Estimates, from a fitted model

Fe1.6Sc0.4O3 has an ML-estimated bulk modulus of 216 gigapascals at room temperature.
Ti₀.₉₆V₀.₁₈₉Ho₀.₀₂₁Cr₁.₈₃ has an ML-estimated bulk modulus of 177 gigapascals at room temperature.
NI has an ML-estimated bulk modulus of 6.9 gigapascals at room temperature.
Ge₂Pd₅ has an ML-estimated bulk modulus of 141 gigapascals at room temperature.
Ca₁.₀₁Sn₀.₄₀₄Hf₀.₆₀₆Fe₀.₀₁Si₀.₉₈O₅ has an ML-estimated bulk modulus of 144 gigapascals at room temperature.
Cu₂ScSi has an ML-estimated bulk modulus of 100 gigapascals at room temperature.
Cd₂Ge₆P₇ has an ML-estimated bulk modulus of 69 gigapascals at room temperature.
Pb₀.₃Ti₀.₇O₂ has an ML-estimated bulk modulus of 192 gigapascals at room temperature.